{"compound": "NbBO₂", "space_group": "P6₃/mmc", "system": "temp. 300 K", "method": "ML-r2SCAN", "phonon thermal conductivity of the isotopically pure crystal [W/m·K]": 72}
{"compound": "CoTe", "space_group": "Fm3̄m", "method": "ML-r²SCAN, quasi-harmonic to first order", "average linear CTE at 300 K (r2SCAN) [10⁻⁶/K]": 17.3}
{"compound": "Ag₂(NO₃)I", "space_group": "P2₁2₁2₁", "system": "temp. 300 K", "method": "ML-r2SCAN", "phonon thermal conductivity of the isotopically pure crystal [W/m·K]": 0.50}
{"compound": "NiRhGe", "space_group": "Pnma", "method": "ML-r²SCAN+rVV10", "bulk modulus B [GPa]": 214}